Estimated by a model fitted to DFT

Compound; Symmetry; Case; Functional; Remark; Result
baddeleyite-type HfO2; -; nearest-neighbor P_O–Ca_Hf pair; estimated HSE06; shallow levels aren't counted; (−/3−) transition level above the valence band 3.21 eV
HfZrO4; Pc; Re on Zr's site next to Sc on Hf's site, an ordered alloy; surrogate HSE06; shallow levels aren't counted; (2+/+) double donor level above the valence band 2.61 eV
wurtzite AlN; P63mc; Sb on Al's site next to interstitial Na; ML-estimated HSE06; shallow levels aren't counted; (+/−) transition level above the valence band 4.65 eV
bixbyite In2O3; -; nearest-neighbor S_O–Hf_In pair; ML-estimated HSE06; shallow levels aren't counted; (5+/3+) transition level above the valence band 0.54 eV
rutile GeO2; P42/mnm; Mg on Ge's site next to Nb on Ge's site; surrogate HSE06; shallow levels aren't counted; (0/−) acceptor level above the valence band 0.8 eV
hafnon (HfSiO4); -; nearest-neighbor Nb_Si–B_Si pair; estimated HSE06; shallow levels aren't counted; (0/−) acceptor level above the valence band 4.96 eV
alpha-Al2O3; R-3c; nearest-neighbor H_i–P_Al pair; ML-estimated HSE06; shallow levels aren't counted; (+/−) transition level above the valence band 5.3 eV
4H-SiC; P63mc; nearest-neighbor Cu_i–Be_C pair; ML-predicted HSE06; shallow levels aren't counted; (0/−) acceptor level above the valence band 1.09 eV
c-Si; -; nearest-neighbor C_i–P_Si pair; estimated HSE06; shallow levels aren't counted; (0/−) acceptor level above the valence band 0.89 eV
zinc-blende GaAs; -; nearest-neighbor Li_i–O_As pair; estimated HSE06; shallow levels aren't counted; (2+/0) transition level above the valence band 0.46 eV
rutile TiO2; -; nearest-neighbor K_i–Nb_Ti pair; ML-HSE06; shallow levels aren't counted; (2+/+) double donor level above the valence band 3.15 eV
cassiterite (SnO2); -; nearest-neighbor Sb_Sn–C_O pair; ML-estimated HSE06; shallow levels aren't counted; (5+/3+) transition level above the valence band 1.23 eV
zinc-blende CdTe; -; nearest-neighbor Co_i–Si_Cd pair; ML-estimated HSE06; shallow levels aren't counted; (3+/+) transition level above the valence band 0.82 eV
beta-Si3N4; -; nearest-neighbor Li_i–Ca_Si pair; ML-predicted HSE06; shallow levels aren't counted; (+/0) donor level above the valence band 0.69 eV
cubic Y2O3; Ia-3; Na on Y's site next to S on O's site; estimated HSE06; shallow levels aren't counted; (0/2−) transition level above the valence band 2.51 eV
wurtzite ZnO; P63mc; nearest-neighbor N_O–Mg_Zn pair; ML-HSE06; shallow levels aren't counted; (0/−) acceptor level above the valence band 1.56 eV
β-Ga2O3; C2/m; nearest-neighbor Na_i–Co_i pair; surrogate HSE06; shallow levels aren't counted; (3+/2+) triple donor level above the valence band 2.15 eV
zinc-blende SiGe; F-43m; Ga on Si's site next to Pd on Ge's site, an ordered alloy; ML-predicted HSE06; shallow levels aren't counted; (−/2−) double acceptor level above the valence band 1 eV
cubic BN; -; nearest-neighbor Fe_B–Cd_B pair; ML-HSE06; shallow levels aren't counted; (0/−) acceptor level above the valence band 1.85 eV
MgO; Fm-3m; nearest-neighbor V_O–Ni_Mg pair; ML-HSE06; shallow levels aren't counted; (−/2−) double acceptor level above the valence band 6.07 eV
C; Fd-3m; N on C's site next to interstitial K; estimated HSE06; shallow levels aren't counted; (2+/+) double donor level above the valence band 1.53 eV
cubic GaSb; -; nearest-neighbor Cl_i–C_Sb pair; surrogate HSE06; shallow levels aren't counted; (−/2−) double acceptor level above the valence band 0.72 eV
tetragonal TiSrO3; I4/mcm; nearest-neighbor Li_Sr–Hf_Sr pair; ML-estimated HSE06; shallow levels aren't counted; (0/−) acceptor level above the valence band 3.38 eV
monoclinic ZrO2; P21/c; nearest-neighbor W_Zr–As_O pair; ML-estimated HSE06; shallow levels aren't counted; (7+/5+) transition level above the valence band 1.46 eV